As for Ge0.13Pb0.87Se (No. 225), its ML-estimated band gap is 0.26 eV. As for Tb4Ge2S3O7, its ML-estimated band gap is 3.05 eV. As for KSmMg2In4Te10, its ML-estimated lattice thermal conductivity is 0.73 W/(m K). As for NaTa(VO4)2, its ML-estimated band gap is 2.15 eV. As for S3Si, its ML-estimated longitudinal sound speed is 3.4 km·s⁻¹. As for CsMnN2, its ML-estimated formation enthalpy is -0.27 eV/atom. As for Na2Se3 (disodium triselenide), its ML-estimated Debye temperature is 204 kelvin. As for SbNi2Al, its ML-estimated Debye temperature is 360 kelvin.